Approximate values: calculated results with some random noise added.

Method: approximate HSE06; property: binding energy of the complex for (Zr_{Al}-V_{Al})^2- from Zr_{Al}^1+ + V_{Al}^3- (positive means attraction); structure: the Zr–vacancy complex (Zr_{Al}–V_{Al}) in wurtzite AlN (#186) (remark: v_Al can rearrange into a lower defect); value: 2.31 eV.
Applied to the B–O complex (B_{Si}–O_{N}) in β-Si3N4, approximate HSE06 gives the binding energy of the complex for Fermi energy at the valence band edge (positive means attraction) as 1.19 eV.
Note that the approximate r²SCAN binding energy of the complex for (N_{S}-V_{S})^2- from N_{S}^1- + V_{S}^1- (positive means attraction) for the N–vacancy complex (N_{S}–V_{S}) in 2H-WS2 (remark: N_S–v_S(-2) has its parts in two layers) is about -0.1 eV.
For the Mg–O complex (Mg_{Ga}–O_{As}) in cubic GaAs, approximate r²SCAN gives the binding energy of the complex for (Mg_{Ga}-O_{As})^0 from Mg_{Ga}^1- + O_{As}^1+ (positive means attraction) as about 1.38 eV.
The approximate r²SCAN data give the binding energy of the complex for (Sn_{Ga}-H_{i})^0 from Sn_{Ga}^1+ + H_{i}^1- (positive means attraction) for the Sn–H complex (Sn_{Ga}–H_{i}) in zinc-blende GaAs as 0.91 eV.
Note on the Si–vacancy complex (Si_{Zr}–V_{O}) in monoclinic ZrO2: binding energy of the complex for Fermi level at the host's own trapped hole's level (positive means attraction) with approximate HSE06 is 0.34 eV.
Approximate HSE06 | the Ta–vacancy complex (Ta_{Sn}–V_{O}) in rutile SnO2 | binding energy of the complex for Fermi energy at the conduction band edge (positive means attraction) | 0.01 eV
According to approximate HSE06, the binding energy of the complex for Fermi energy at the valence band edge (positive means attraction) for the Al–F complex (Al_{Si}–F_{O}) in zircon-type HfSiO4 equals 0.7 eV.
Entry for the Li–vacancy complex (Li_{Zn}–V_{O}) in zincite (ZnO) (remark: Li_Zn probably holds its hole too weakly here): approximate PBE0 binding energy of the complex for (Li_{Zn}-V_{O})^1- from Li_{Zn}^1- + V_{O}^0 (positive means attraction) = about 0.2 eV.
The binding energy of the complex for (Be_{C}-Ge_{C})^2- from Be_{C}^2- + Ge_{C}^0 (positive means attraction) that approximate r²SCAN assigns to the Be–Ge complex (Be_{C}–Ge_{C}) in diamond (C) is -1.29 eV.
Density functional theory with approximate r²SCAN puts the binding energy of the complex for (Sr_{Zr}-V_{O})^2- from Sr_{Zr}^2- + V_{O}^0 (positive means attraction) for the Sr–vacancy complex (Sr_{Zr}–V_{O}) in m-ZrO2 at about 0.29 eV.
In approximate PBE0, the binding energy of the complex for (Si_{Hf}-H_{i})^1- from Si_{Hf}^0 + H_{i}^1- (positive means attraction) associated with the Si–H complex (Si_{Hf}–H_{i}) in monoclinic HfO2 (#14) is about 1.80 eV.
Result for the P–Ta complex (P_{S}–Ta_{Mo}) in 2H-MoS2, approximate HSE06 level, binding energy of the complex for (P_{S}-Ta_{Mo})^1- from P_{S}^1- + Ta_{Mo}^1- + h⁺ (positive means attraction): about -0.26 eV.
The table lists the approximate PBE0 binding energy of the complex for (O_{N}-V_{Al})^1- from O_{N}^1+ + V_{Al}^2- (positive means attraction) for the O–vacancy complex (O_{N}–V_{Al}) in wurtzite AlN (#186) (remark: v_Al can rearrange into a lower defect) as about 2.40 eV.
Entry for the Si–Ti complex (Si_{Al}–Ti_{Al}) in wurtzite AlN (#186): approximate HSE06 binding energy of the complex for (Si_{Al}-Ti_{Al})^1+ from Si_{Al}^1+ + Ti_{Al}^0 (positive means attraction) = -0.11 eV.
Entry for interstitial H next to interstitial H in wurtzite AlN (P63mc): approximate HSE06 binding energy of the complex for (H_{i}-H_{i})^2+ from H_{i}^1+ + H_{i}^1+ (positive means attraction) = -0.44 eV.
